Machine-learning estimates, not calculations

* C (Fd-3m, no. 227), vacancy-assisted diffusion of substitutional cadmium on carbon sites, diamond-cubic, q = +1: ML-estimated r²SCAN migration barrier 8.82 eV
* ZrO2 (P2_1/c, no. 14), vacancy-assisted diffusion of substitutional aluminum on zirconium sites, monoclinic, q = -5: ML-predicted HSE migration barrier 2.14 eV